Estimated by a model fitted to DFT

Calculations on the Ga_Si-Na_Si associate in alpha-quartz SiO2 (P3_221, #154) with ML-estimated hybrid DFT (HSE06) (remark: shallow levels aren't counted) yield an acceptor ionization energy (0/−) of 2.21 eV.
With estimated hybrid DFT (HSE06), we obtain for the Ag_Ga-Cd_Ga associate in wurtzite GaN (remark: shallow levels aren't counted) a donor level (+/0) above E_v of 0.08 eV.
With surrogate hybrid DFT (HSE06), we obtain for the Re_In-V_P associate in zincblende InP (F-43m, #216) (remark: shallow levels aren't counted) an acceptor ionization energy (0/−) of 1.22 eV.
Calculations on interstitial F next to interstitial Na in 4H-SiC (P63mc) with ML-hybrid DFT (HSE06) (remark: shallow levels aren't counted) yield a transition level (2+/0) above E_v of 0.57 eV.